Estimates, from a fitted model

Columns: ML-estimated formation enthalpy [eV/atom]; ML-estimated total thermal conductivity [W/(m K)]; ML-estimated Young's modulus E [GPa]; ML-estimated volume per atom [Å³]; ML-estimated α_L [10⁻⁶/K]
Nb2Cu4O9 = -1.8 2.71 118 11.94 8.7
Ga3Ni = -0.31 31.7 139 15.43 15.6
Cu3As0.25Sb0.75S4 = -0.28 2.69 74 19.38 10.2
Rb2ZrH6 = -0.41 2.47 35.9 15.80 25.9
Cu4As4PtO16 = -1.2 4.01 92 12.38 7.9
SrH4SO6 = -1.7 1.04 38.8 10.72 22.9
Nd4O3N2 [Pnnm] = -2.8 2.14 143 16.49 10.0
NaH3I4 = -0.45 0.90 10.8 31.1 39.1